# Output of a DFT surrogate for possibly hypothetical materials (not simulated directly)

[ML-r2SCAN meta-GGA] orthorhombic CaPtAuAl5 (space group Imm2): incompressibility = 94 GPa